Estimated by a model fitted to DFT

| formula | symmetry | case | functional | remark | result |
|---|---|---|---|---|---|
| m-HfO₂ | - | Fe in an interstitial position next to Cu in an interstitial position (Feᵢ–Cuᵢ) | ML-estimated HSE06 | shallow levels aren't counted | transition level above valence band (+5/+4) 1.46 eV |
| SrTiO₃ | I4/mcm, tetragonal | diffusion of interstitial W, tetragonal, +4 charge state | estimated r2SCAN | - | migration barrier 2.56 eV |
| alpha-Al₂O₃ | - | C incorporated on the Al sublattice next to Be incorporated on the Al sublattice (CAl–BeAl) | surrogate HSE06 | - | binding energy (positive if they attract) (Be_Al(-1) + C_Al(0) → Be_Al–C_Al(-1)) 0.51 eV |
| rutile GeO₂ | P4₂/mnm, tetragonal | missing O atom next to Be incorporated on the Ge sublattice (VO–BeGe) | ML-HSE06 | shallow levels aren't counted | transition level below conduction band (+2/+1) 3.44 eV |
| monoclinic ZrO₂ | P2₁/c, monoclinic | Sb incorporated on the Zr sublattice next to Ca incorporated on the Zr sublattice (SbZr–CaZr) | ML-estimated HSE06 | shallow levels aren't counted | transition level above valence band (-1/-3) 3.93 eV |
| beta-Si₃N₄ | - | Cr in an interstitial position next to P incorporated on the Si sublattice (Crᵢ–P_Si) | ML-estimated HSE06 | shallow levels aren't counted | transition level above valence band (+1/0) 2.78 eV |
| zinc-blende GaAs | F-43m | Nb on Ga's site next to interstitial vanadium (V, which isn't a vacancy) | ML-estimated HSE06 | shallow levels aren't counted | transition level above valence band (+3/+2) 0.07 eV |
| ordered Hf₀.₅Zr₀.₅O₂ | Pc, monoclinic | Be incorporated on the Zr sublattice next to B incorporated on the Hf sublattice (BeZr–BHf), atomically ordered alloy | estimated HSE06 | - | binding energy (positive if they attract) (B_Hf(0) + Be_Zr(0) → B_Hf–Be_Zr(0)) 1.41 eV |